## La5ZnSnPt9 in Imma
ML-r2SCAN results
electronic DOS at the Fermi energy: 0.408 per eV per atom